Predictions of a model fitted to DFT for real and hypothetical materials (not simulated directly).

amorphous Co71Zn29 (at.%); ML-r²SCAN (remark: a learned potential made the glass); density: 8.6 g/cm³
amorphous Si37K31Fe24Al8 oxide; ML-r2SCAN+rVV10 (remark: a learned potential made the glass); density: 2.7 g/cm³
amorphous W87Ga13 (at.%); ML-r²SCAN (remark: a learned potential made the glass); density: 16.6 g/cm³
amorphous Ta81Te12Hf7 oxide; ML-r2SCAN+rVV10 (remark: a learned potential made the glass); density: 7.4 g/cm³
amorphous Sc54Zr29Si17 oxide; ML-r2SCAN+rVV10 (remark: a learned potential made the glass); density: 4.1 g/cm³
amorphous S85Ga15 oxynitride with 67% N; ML-r2SCAN+rVV10 (remark: a learned potential made the glass); density: 3.2 g/cm³
amorphous Ga2O3-SnO2-In2O3 (molar ratio 31.9:55.1:13); ML-r2SCAN+rVV10 (remark: a learned potential made the glass); density: 6.2 g/cm³
amorphous ZnO–WO3 (85 mol% ZnO, 15 mol% WO3); ML-r2SCAN+rVV10 (remark: a learned potential made the glass); density: 6.0 g/cm³
amorphous In63Sb7Te30 (at.%); ML-r2SCAN+rVV10 (remark: a learned potential made the glass); density: 6.2 g/cm³
amorphous Ni74Ta16Si10 oxide; ML-r2SCAN+rVV10 (remark: a learned potential made the glass); density: 6.0 g/cm³
amorphous S73Sc27 oxide; ML-r2SCAN+rVV10 (remark: a learned potential made the glass); density: 3.0 g/cm³
amorphous Ga32Sb8Te44Se16 (at.%); ML-r2SCAN+rVV10 (remark: a learned potential made the glass); density: 5.3 g/cm³
amorphous Zr60Mo21B5N14 (at.%); ML-r²SCAN (remark: a learned potential made the glass); density: 7.1 g/cm³
amorphous Ge14Te74Se12; ML-r2SCAN+rVV10 (remark: a learned potential made the glass); density: 5.4 g/cm³
amorphous As77Zn10Bi7Ge6 oxide; ML-r2SCAN+rVV10 (remark: a learned potential made the glass); density: 4.6 g/cm³
amorphous ZnO–SiO2–Ga2O3 (59.7 mol% ZnO, 29.8 mol% SiO2, 10.5 mol% Ga2O3); ML-r2SCAN+rVV10 (remark: a learned potential made the glass); density: 4.4 g/cm³